Rough figures, taken from calculations and perturbed at random

Q: What does approximate HSE06 give for Y on Hf's site next to interstitial Li in m-HfO2?
A: The Fermi-level-dependent binding energy at mid-gap is 0.66 eV.

Q: What does approximate HSE06 give for a complex of a nitrogen atom occupying an oxygen site and a tantalum atom occupying a zirconium site in monoclinic ZrO2 [P21/c] (remark: N_O–Ta_Zr(+8) may not be converged)?
A: The complex binding energy for total charge +8 is -0.78 eV.

Q: What does approximate HSE06 give for the B_Si-Ge_Si pair in 4H-SiC?
A: The binding energy (positive if they attract) (B_Si(-1) + Ge_Si(0) → B_Si–Ge_Si(-1)) is 0.17 eV.

Task: estimate the approximate HSE06 result for the Hf_Al-N_O pair in θ-Al2O3 [C2/m] (remark: the host may rearrange around Hf_Al–N_O(+3)).
Answer: charge-conserving binding energy for Hf_Al(+1) + N_O(+2) → Hf_Al–N_O(+3) -1.13 eV

Q: What does approximate HSE06 give for the 1NN complex of the H interstitial with a single H interstitial in α-quartz SiO2 (remark: the host may rearrange around H_i–H_i(-2))?
A: The binding energy for E_F pinned at the conduction band's bottom is -0.31 eV.

Task: estimate the approximate HSE06 result for Ca at a Ga site next to Mn at a Ga site in wurtzite GaN.
Answer: binding energy (positive if they attract) (Ca_Ga(-1) + Mn_Ga(+1) → Ca_Ga–Mn_Ga(0)) 0.77 eV

Task: estimate the approximate HSE06 result for a complex of one Au atom in place of a host Si atom and the Si_i defect at nearest-neighbour separation in silicon.
Answer: binding energy at E_F = the conduction band's bottom 2.75 eV